Estimates for ideal, clean interfaces

Formula  Functional  Remark  Work of separation [J/m²]
P63/mcm Hf5Si3(10-10) on Fd-3m NdPt2(110)  ML-predicted r2SCAN+rVV10  -  4.17
tetragonal Pd4Se (100) deposited on cubic ZnSe (110)  ML-predicted r2SCAN+rVV10  this method failed a lab check: work of separation  1.53
hexagonal Ru (10-10) deposited on trigonal BaSb2O6 (10-12)  ML-predicted r2SCAN+rVV10  this method failed a lab check: work of separation  1.89
cubic Ca (111) deposited on hexagonal Cr2AlC (0001)  ML-predicted r2SCAN+rVV10  -  2.47
P63/mmc Ti2GaC(0001) on Pnma NiSi(001)  ML-predicted r2SCAN+rVV10  -  4.22
cubic PbSe (110) deposited on cubic HfPdSn (100)  ML-predicted r2SCAN+rVV10  -  1.41
La-ended La2SiO5 (010) covered by Sr (111)  ML-predicted r2SCAN+rVV10  this method failed a lab check: a work of adhesion's change between two substrates  0.76
hexagonal LaZn5 (10-10) deposited on zircon-type TaBO4 (110)  ML-predicted r2SCAN+rVV10  this method failed a lab check: work of separation  1.67